Os (0001)/YVO4 (100) by ML-r2SCAN+rVV10 with HSE06 band edges -> φBn 0.59 eV
Pt (001)/MgO (001) by ML-r2SCAN+rVV10 with HSE06 band edges -> φBn 4.21 eV
Al3Sc (111)/YAlO3 (001) by ML-r2SCAN+rVV10 with HSE06 band edges -> φBn 2.96 eV
Nb (110)/Al2SiO5 (101) by ML-r2SCAN+rVV10 with HSE06 band edges -> φBn 2.41 eV
Tl (0001)/TiO2-ended BaTiO3 (001) by ML-r2SCAN+rVV10 with HSE06 band edges -> φBn -0.03 eV
Ru(0001) on NaF(001) (rock salt structure) by ML-r2SCAN+rVV10 with HSE06 band edges -> φBn 4.35 eV
Ni (001)/Na2O (111) by ML-r2SCAN+rVV10 with HSE06 band edges -> φBn 2.51 eV
Ba(110) on MgO(001) (rock salt structure) by ML-r2SCAN+rVV10 with HSE06 band edges -> φBn 2.09 eV
Y (0001)/MgAl2O4 (001) by ML-r2SCAN+rVV10 with HSE06 band edges -> φBn 1.88 eV
Y(0001) on Sn-ended CaSnO3(010) (orthorhombic perovskite structure) by ML-r2SCAN+rVV10 with HSE06 band edges -> φBn 0.30 eV
Pt (001)/rutile-structured TiO2 (110) by ML-r2SCAN+rVV10 with HSE06 band edges -> φBn 0.69 eV
Hf(0001) on Y2Si2O7(110) (thortveitite structure) by ML-r2SCAN+rVV10 with HSE06 band edges -> φBn 1.61 eV
In (101)/PbWO4 (101) by ML-r2SCAN+rVV10 with HSE06 band edges -> φBn 1.56 eV
Sr (111)/SrF2 (110) by ML-r2SCAN+rVV10 with HSE06 band edges -> φBn 1.37 eV
Pt (111)/BeO (10−10) by ML-r2SCAN+rVV10 with HSE06 band edges -> φBn 6.16 eV
NiAl (110)/LaGaO3 (010) by ML-r2SCAN+rVV10 with HSE06 band edges -> φBn 2.40 eV
Pd (111)/ThO2 (111) by ML-r2SCAN+rVV10 with HSE06 band edges -> φBn 3.15 eV
Mo(110) on LaPO4(001) (monazite structure) by ML-r2SCAN+rVV10 with HSE06 band edges -> φBn 2.83 eV
Hf (0001)/La2O3 (0001) by ML-r2SCAN+rVV10 with HSE06 band edges -> φBn 0.98 eV
Pb (111)/Sc2Si2O7 (111) by ML-r2SCAN+rVV10 with HSE06 band edges -> φBn 2.04 eV
Mg (0001)/Ca-ended CaZrO3 (010) by ML-r2SCAN+rVV10 with HSE06 band edges -> φBn 1.13 eV
CuPd (110)/AlN (11−20) by ML-r2SCAN+rVV10 with HSE06 band edges -> φBn 3.30 eV
Sn (100)/SrF2 (111) by ML-r2SCAN+rVV10 with HSE06 band edges -> φBn 3.61 eV
Pt (001)/rutile-structured TiO2 (101) by ML-r2SCAN+rVV10 with HSE06 band edges -> φBn 0.95 eV